Formula & Theory & Remark & Young's modulus [GPa] \\
\hline
glassy B$_{17}$Co$_{76}$Ta$_7$ & ML-DFT-r2SCAN & a learned potential made the glass; the modulus is about 15% above a fully relaxed glass's & 179 \\
amorphous Zr76W16B8 & ML-DFT-r2SCAN & a learned potential made the glass; the modulus is about 15% above a fully relaxed glass's & 79 \\
amorphous Ga54Ta46 & ML-DFT-r2SCAN & a learned potential made the glass; the modulus is about 15% above a fully relaxed glass's & 133 \\
Hf$_{0.66}$Sn$_{0.32}$Nb$_{0.02}$O$_{2.01}$ glass & ML-r2SCAN+rVV10 & a learned potential made the glass & 140 \\
amorphous Zr72Ta21La7 oxide & ML-r2SCAN+rVV10 & a learned potential made the glass & 125 \\
Sn$_{0.75}$Ti$_{0.25}$O$_2$ glass & ML-r2SCAN+rVV10 & a learned potential made the glass & 127 \\
amorphous In72Te28 oxide & ML-r2SCAN+rVV10 & a learned potential made the glass & 83 \\
Ta$_{0.51}$Sc$_{0.2}$Hf$_{0.15}$Zr$_{0.14}$O$_{2.155}$ glass & ML-r2SCAN+rVV10 & a learned potential made the glass & 115 \\
glassy B$_{34}$Ni$_{50}$Zr$_{16}$ & ML-DFT-r2SCAN & a learned potential made the glass; the modulus is about 15% above a fully relaxed glass's & 168 \\
amorphous C57In43 at 2.008 g/cm³ & ML-r2SCAN+rVV10 & a learned potential made the glass & 88 \\
amorphous N31Si58H11 at 2.571 g/cm³ & ML-r2SCAN+rVV10 & a learned potential made the glass & 151 \\
glassy Al$_{11}$W$_{20}$Zr$_{69}$ & ML-DFT-r2SCAN & a learned potential made the glass; the modulus is about 15% above a fully relaxed glass's & 87 \\